Machine-learning estimates (not calculations)

Q: What does an ML model of the study of a defect (r2SCAN, against HSE06's band edges, with one trapped carrier's self-interaction removed) give for an As-on-S substitution in Zn$_{8}$Se$_{7}$S (F$\bar{4}$3m) (remark: further charges may be stable)?
A: The energy of formation of the defect with the Fermi energy at the gap centre, in the growth limit that favours it is 0.4 eV.

Q: What does ML-r2SCAN+rVV10 with HSE06 band edges give for interstitial Ga in GaP (P63mc) (in the growth that favours it most) (remark: further charges may be stable)?
A: The energy of defect formation with the Fermi level at the gap centre is 3.0 eV.

Q: What does ML-r2SCAN with HSE06 band edges give for interstitial H in Fe2O3 (P21/c) (in the growth that favours it most) (remark: further charges may be stable)?
A: The energy of defect formation with the Fermi level at the gap centre is 0.5 eV.

Q: What does ML-r2SCAN with HSE06 band edges give for Li on Ca's site in Ca3MgO4 (Cmmm) (in the growth that favours it most) (remark: further charges may be stable)?
A: The energy of defect formation with the Fermi level at the gap centre is -0.8 eV.

Q: What does an ML model of the study of a defect (r2SCAN, against HSE06's band edges) give for interstitial F in AlGeAsO6 (Pmn21) (remark: further charges may be stable)?
A: The energy of formation of the defect with the Fermi energy at the gap centre, in the growth limit that favours it is 6.0 eV.

Task: estimate the ML-r2SCAN with HSE06 band edges result for a K-on-Ra substitution in NaCl-type RaO (in the growth regime where the defect forms most readily) (remark: further charges may be stable).
Answer: energy of defect formation with the Fermi level at the gap centre -0.7 eV

Task: estimate the ML-r2SCAN with HSE06 band edges result for Au on Al's site in CaAlF5 (C2/c) (in the growth that favours it most) (remark: further charges may be stable).
Answer: energy of defect formation with the Fermi level at the gap centre 1.6 eV

Q: What does ML-r2SCAN+rVV10 with HSE06 band edges give for a N-on-S substitution in CaLaCuSSe$_{2}$ (Cmcm) (in the growth regime where the defect forms most readily) (remark: further charges may be stable)?
A: The energy of defect formation with the Fermi level at the gap centre is 3.1 eV.

Q: What does an ML model of the study of a defect (r2SCAN+rVV10, against HSE06's band edges) give for the C interstitial in Sn$_{2}$TeI$_{2}$ (Pnma) (remark: further charges may be stable)?
A: The energy of formation of the defect with the Fermi energy at the gap centre, in the growth limit that favours it is 3.6 eV.

Q: What does ML-r2SCAN with HSE06 band edges give for V on Si's site in ZnGeSiO5 (Pnnm) (in the growth that favours it most) (remark: further charges may be stable)?
A: The energy of defect formation with the Fermi level at the gap centre is 0.4 eV.

Task: estimate the ML model of the study of a defect (r2SCAN, against HSE06's band edges) result for a Te-on-I substitution in Al$_{2}$SbI$_{2}$Br (I$\bar{4}$) (remark: further charges may be stable).
Answer: energy of formation of the defect with the Fermi energy at the gap centre, in the growth limit that favours it 0.6 eV

Q: What does an ML model of the study of a defect (r2SCAN, against HSE06's band edges, with one trapped carrier's self-interaction removed) give for Ca on La's site in CsLaCdS3 (Cmcm) (remark: further charges may be stable)?
A: The energy of formation of the defect with the Fermi energy at the gap centre, in the growth limit that favours it is 0.1 eV.

Q: What does ML-r2SCAN+rVV10 with HSE06 band edges give for P vacancy in KMg4P3 (R-3m) (in the growth that favours it most) (remark: further charges may be stable)?
A: The energy of defect formation with the Fermi level at the gap centre is 0.9 eV.

Task: estimate the ML-r2SCAN+rVV10 with HSE06 band edges result for a S antisite on the Bi site in Bi$_{6}$Se$_{5}$S$_{5}$ (P$\bar{1}$) (in the growth regime where the defect forms most readily) (remark: further charges may be stable).
Answer: energy of defect formation with the Fermi level at the gap centre 1.0 eV

Q: What does ML-r2SCAN with HSE06 band edges give for a F-on-Te substitution in RuTe$_{2}$ (Pnnm) (in the growth regime where the defect forms most readily) (remark: further charges may be stable)?
A: The energy of defect formation with the Fermi level at the gap centre is 2.2 eV.

Q: What does ML-r2SCAN+rVV10 with HSE06 band edges give for Sb on Te's site in KNaTe (Pnma) (in the growth that favours it most) (remark: further charges may be stable)?
A: The energy of defect formation with the Fermi level at the gap centre is 0.6 eV.